Surrogate-model predictions

Compound, Functional, Remark, Result
TiN(001) on a Si2N2O(010) (sinoite structure) substrate, surrogate r2SCAN+rVV10, this method failed its lab check, reversible work per unit area to separate the interface into two free surfaces 1.82 J/m2
C2/c SrAl4O7(100) on P42/mnm CoF2(101), surrogate r2SCAN+rVV10, -, work per unit area to separate the interface into two free surfaces 1.05 J/m2
In(001)/LiZnN(110) interface, surrogate r2SCAN+rVV10, this method failed a lab check: work of separation, work per unit area to separate the interface into two free surfaces 1.04 J/m2
Nb(110)/FePt(001) interface, surrogate r2SCAN+rVV10, -, work per unit area to separate the interface into two free surfaces 5.58 J/m2
TiRu(100)/Ti2C(100) interface, surrogate r2SCAN+rVV10, -, work per unit area to separate the interface into two free surfaces 5.78 J/m2
Cr5B3(001)/YAg(100) interface, surrogate r2SCAN+rVV10, -, work per unit area to separate the interface into two free surfaces 3.59 J/m2
CaF2(111)/GdNbO4(110) interface, surrogate r2SCAN+rVV10, -, work per unit area to separate the interface into two free surfaces 0.85 J/m2
Ni(111) on SiO2(0001) (quartz structure), surrogate r2SCAN+rVV10, this method failed a lab check: a work of adhesion's change between two substrates, reversible work per unit area to separate the interface into two free surfaces 0.36 J/m2
BeTe(110)/LaLuO3(100) interface, surrogate r2SCAN+rVV10, -, work per unit area to separate the interface into two free surfaces 1.79 J/m2
P63/mmc Os(10-11) on Pm-3m Sr3SnO(110), surrogate r2SCAN+rVV10, -, work per unit area to separate the interface into two free surfaces 1.81 J/m2
Tm(0001)/Ir(111) interface, surrogate r2SCAN+rVV10, -, work per unit area to separate the interface into two free surfaces 5.08 J/m2
Co2Si(100)/TlAgTe(001) interface, surrogate r2SCAN+rVV10, this method failed a lab check: work of separation, work per unit area to separate the interface into two free surfaces 2.02 J/m2
PrPt2(111)/AlN(11-20) interface, surrogate r2SCAN+rVV10, this method failed a lab check: work of separation, work per unit area to separate the interface into two free surfaces 2.33 J/m2
I4/mcm Fe2B(001) on Pm-3n Nb3Sn(110), surrogate r2SCAN+rVV10, -, work per unit area to separate the interface into two free surfaces 4.62 J/m2
P63mc MoN(10-10) on Fd-3m Ge(100), surrogate r2SCAN+rVV10, this method failed a lab check: work of separation, work per unit area to separate the interface into two free surfaces 2.07 J/m2
TaB(010)/hexagonal C(0001) interface, surrogate r2SCAN+rVV10, -, work per unit area to separate the interface into two free surfaces 1.72 J/m2
Fm-3m Cu(100) on P21/c Ba2Bi2O5(100), surrogate r2SCAN+rVV10, this method failed a lab check: work of separation, work per unit area to separate the interface into two free surfaces 1.02 J/m2
Ta2N(0001)/MoSi2(110) interface, surrogate r2SCAN+rVV10, -, work per unit area to separate the interface into two free surfaces 5.16 J/m2
V3B2(100)/NbP(001) interface, surrogate r2SCAN+rVV10, -, work per unit area to separate the interface into two free surfaces 4.85 J/m2
R-3m Ti8C5(01-15) on I4/mmm TiAl3(101), surrogate r2SCAN+rVV10, -, work per unit area to separate the interface into two free surfaces 3.61 J/m2
NbIr3(110)/Ta6S(100) interface, surrogate r2SCAN+rVV10, -, work per unit area to separate the interface into two free surfaces 5.35 J/m2
Cmcm LaRh(010) on Pm-3m MgAu(110), surrogate r2SCAN+rVV10, -, work per unit area to separate the interface into two free surfaces 1.57 J/m2
Im-3m Cr(111) on P42/mnm TaO2(110), surrogate r2SCAN+rVV10, -, work per unit area to separate the interface into two free surfaces 2.64 J/m2
PaAs2(001)/Si(100) interface, surrogate r2SCAN+rVV10, this method failed a lab check: work of separation, work per unit area to separate the interface into two free surfaces 1.76 J/m2